FeW2Ge2 (space group #127), one iron and one tungsten atom with their lattice sites swapped, charge: 0; ML-DFT-r2SCAN; formation energy of a close antisite pair: 0.64 eV
bilayer Sr2FeO3Br; ML-r2SCAN+rVV10 (remark: this method failed a lab check); work of separation W_sep: 0.324 J m⁻²
ScRe2 on InGaP2(001); ML-r2SCAN with HSE06 band edges (remark: this method failed a lab check); Schottky barrier height for electrons: 0.60 eV
ErNaO2 (space group #15), Er-site Zr (Zr_Er); ML-DD-RSH-CAM (remark: further charges may be stable; 4f levels left out); (0/+1) defect level above the top of the valence band: 6.64 eV